Task: estimate the ML-r2SCAN+rVV10 result for the Pm-3m ZrIr3(110)/R-3m CuRhO2(01-12) interface.
Answer: shortest distance across 2.01 Å

Q: What does ML-r2SCAN+rVV10 give for the I4/mcm CoSn2(101)/R-3m PtCoO2(11-20) interface?
A: The shortest distance across is 2.07 Å.

Task: estimate the ML-r2SCAN+rVV10 result for the F-43m ScPdSb(110)/P4_2/nmc ZrO2(100) interface.
Answer: shortest distance across 1.99 Å

Q: What does ML-r2SCAN+rVV10 give for the Cc Cu2GeS3(010)/P2_13 RuSi(100) interface?
A: The shortest distance across is 2.25 Å.